Estimated by a model fitted to DFT

formula; space group; system; theory; remark; result
diamond cubic Si; Fd-3m; nearest-neighbour configuration of the In-on-Si substitution and one N atom in an interstitial position; estimated HSE06; -; binding energy (positive if they attract) (In_Si(-1) + N_i(+1) → In_Si–N_i(0)) 1.09 eV
wurtzite GaN; -; complex of strontium substituting for gallium and yttrium replacing a gallium atom; ML-estimated HSE06; shallow levels aren't counted; ε(+1/0) above the valence band maximum 0.31 eV
4H-SiC; -; first-neighbour pair formed by a single Si vacancy and an interstitial Cr atom; ML-predicted HSE06; shallow levels aren't counted; transition level above valence band (-1/-2) 2.33 eV
β-Ga2O3; C2/m; one Ge atom in place of a host Ga atom next to As on the O sublattice; ML-predicted HSE06; shallow levels aren't counted; +4/+2 thermodynamic level (from VBM) 1.25 eV